Estimates, from a fitted model

# ML-estimated high-frequency dielectric constant; ML-estimated heat of formation [eV atom⁻¹]; ML-estimated θ_D [K]; ML-estimated bulk modulus [GPa]; ML-estimated band gap [eV]
Yb<sub>2</sub>Hf<sub>2</sub>O<sub>7</sub>, 4.10 -3.79 449 187 3.91
IrCl2O, 9.7 -0.63 183 38.2 1.16
CsMnSiI<sub>7</sub>, 4.21 -0.82 100 11.2 2.99
Ge<sub>0.85</sub>Sn<sub>0.15</sub>Te, 36.9 -0.23 201 34.6 0.60
Si<sub>2</sub>WSe<sub>5</sub>S, 7.6 -0.53 183 25.3 1.28
PdPbF<sub>6</sub>, 3.03 -1.82 224 28.2 2.66
Ca<sub>3</sub>AsI<sub>3</sub>, 4.88 -1.73 214 27.5 2.65
Be<sub>3</sub>P<sub>2</sub>, 8.2 -0.49 751 98 1.56
RbSbO<sub>3</sub>, 2.96 -1.84 340 68 4.06
MgGeSO6, 2.76 -2.07 548 83 6.36
Cu<sub>0.92</sub>Mg<sub>0.08</sub>As<sub>2</sub>, 16.2 -0.09 294 75 0.91
cubic Sr<sub>0.03</sub>Ca<sub>0.97</sub>F<sub>2</sub> (Fm-3m, no. 225), 2.06 -4.24 504 82 11.22
RbZnCl3, 2.62 -1.84 174 15.6 6.17
LiI3Br4, 5.2 -0.48 116 10.5 1.52
NaSb<sub>4</sub>N<sub>7</sub>, 6.6 0.27 314 63 2.00
K<sub>2</sub>RhF<sub>5</sub>, 2.25 -2.50 292 32.7 3.12
As<sub>2</sub>FeSe<sub>4</sub>, 11.5 -0.23 192 29.1 0.85
Ga<sub>0.66</sub>In<sub>0.34</sub>N, 5.5 -0.48 519 167 2.20
SrCr<sub>2</sub>Se<sub>4</sub>, 8.0 -1.14 244 60 1.05
KZnH<sub>3</sub>, 3.04 -0.24 314 18.0 4.97
orthorhombic K<sub>2</sub>PtSe<sub>2</sub> (Cmc2<sub>1</sub>, no. 36), 5.4 -1.00 191 34.2 1.58
KTlCd4As4, 13.3 -0.23 181 42.2 0.40
Ho<sub>2</sub>MnFeO<sub>6</sub>, 5.1 -2.94 437 172 1.36
TbBSe<sub>3</sub>, 6.9 -1.18 238 57 1.97